Machine-learning estimates, not calculations

TiO2, W_int in the +2 charge state, rutile / ML-estimated r2SCAN / migration barrier: 1.77 eV
α-Al2O3, substitutional Y on the Al sublattice next to Zr replacing an Al atom / ML-estimated HSE06 (remark: shallow levels aren't counted) / transition level above valence band (+1/0): 5.96 eV
alpha-Ge, Ti_Ge-H_i complex / ML-estimated HSE06 (remark: shallow levels aren't counted) / +1/-1 thermodynamic level below the CBM: 0.39 eV
monoclinic ZrO2, complex of a single Ti atom replacing Zr and Ti at a site normally held by Zr at nearest-neighbour separation / ML-HSE06 / binding energy for Ti_Zr(+1) + Ti_Zr(+1) → Ti_Zr–Ti_Zr(+2): 0.03 eV
BeO, +3 state of Cr_i, wurtzite / surrogate r2SCAN / rate-limiting migration barrier: 2.05 eV
silicon, Cd on the Si site next to N substituting for Si / ML-predicted HSE06 / complex binding energy, Cd_Si(-1) + N_Si(0) → Cd_Si–N_Si(-1): 2.1 eV
GeO2 (P3121), I_O + V_O complex [+3], α-quartz / ML-r2SCAN / activation energy for migration: 2.91 eV
2H-AlN, substitutional Sn on the Al sublattice paired with Zn substituting for Al / ML-HSE06 (remark: shallow levels aren't counted) / energy of the +1/0 transition above the valence band top: 0.41 eV
bulk 2H-WSe2, Ca occupying one W site and one Ta atom in place of a host W atom on neighbouring sites / ML-HSE06 / energy gain upon Ca_W(-3) + Ta_W(-1) → Ca_W–Ta_W(-4): -1.23 eV
GaN, H_int, q = -1, wurtzite / surrogate r2SCAN / energy barrier for diffusion (excluding formation): 1.6 eV
4H-SiC, C_Si-Pd_Si complex / ML-HSE06 / binding energy (positive if they attract) (Fermi level at the conduction band's bottom): 0.15 eV
low quartz (SiO2), B on Si's site next to Ca on Si's site / surrogate HSE06 / binding energy (positive if they attract) (Fermi level at the valence band's top): 1.76 eV
cubic Sc2O3, 1NN complex of an interstitial Cr atom with Nb on the Sc sublattice / surrogate HSE06 (remark: shallow levels aren't counted) / CBM-referenced depth of ε(+2/+1): 1.96 eV
HfZrO4 (Pc), zirconium vacancy next to a Cu_i interstitial, an ordered alloy / ML-HSE06 / stabilization energy of the pair in v_Zr(0) + Cu_i(+2) → v_Zr–Cu_i(+2): 1.88 eV
hafnon, HfSiO4, Lu_Hf-Sb_Si pair / ML-estimated HSE06 / association energy for Lu_Hf(-1) + Sb_Si(+1) → Lu_Hf–Sb_Si(0): 0.4 eV
bixbyite Y2O3, nearest-neighbor pair of silicon at an yttrium site and copper on the yttrium site / ML-HSE06 (remark: shallow levels aren't counted) / transition level above valence band (-1/-3): 5.03 eV